Output of a DFT surrogate for real and hypothetical materials (not first-principles results):

triclinic C6H8BaN6O8 (space group P-1, No. 2) by ML-r²SCAN+rVV10 -> hole eff. mass 17 m0
orthorhombic Rb9Sr3Be3CrH24 (space group Pmc21, No. 26) by ML-DFT-r2SCAN -> hole eff. mass 26 m0
trigonal Ba4In2Cl3F11 (space group P3m1, No. 156) by ML-DFT-r2SCAN -> hole eff. mass 6 m0
monoclinic MoW2O6 (space group C2/c, No. 15) by ML-r²SCAN+U -> hole eff. mass 2.2 m0